| Compound | Symmetry | Functional | Result |
|---|---|---|---|
| titanium(0001)/magnesium aluminate (001) (spinel structure) interface | - | ML-r2SCAN+rVV10 with HSE06 band edges | Schottky barrier Φn 2.18 eV |
| Pd3Ni7FeCsF24 | P21 | ML-r2SCAN+U and HSE06 | ε(0) 5.92 |